Machine-learning estimates, not calculations

{"formula": "Fd-3m Ge(100) on Pm-3m KZnF3(100)", "xc": "ML-r2SCAN+rVV10", "work of separation [J m-2]": 0.85}
{"formula": "ThNiSn(110)/TiPtGe(110) stack", "xc": "ML-r2SCAN+rVV10", "work of separation [J m-2]": 2.66}
{"formula": "zircon-type HfSiO₄(101) with a La(001) overlayer", "xc": "ML-r2SCAN+rVV10", "remark": "this method failed a lab check: a work of adhesion's change between two substrates", "work of separation [J m-2]": 1.83}
{"formula": "GaAs(110)/ScAuSn(110) stack", "xc": "ML-r2SCAN+rVV10", "work of separation [J m-2]": 1.39}